# Machine-learning estimates for known or invented materials (not calculations)

With ML-r2SCAN, we obtain for Zr and Ge on each other's sites in Co<sub>4</sub>Zr<sub>3</sub>Ge<sub>4</sub> [Immm] (charge: 0) an antisite pair formation energy (nearby sites) of 2.86 eV.